Properties predicted by machine learning:

| compound | symmetry | functional | remark | result |
|---|---|---|---|---|
| Nb6Mo3Cr | P21/m | ML-r2SCAN | - | estimated band gap 0.00 eV |
| CsCl-type YAg(110)/rhombohedral In5Cl9(10-11) | - | ML-r²SCAN+rVV10 | this method failed a lab check | work of separation 1.63 J/m² |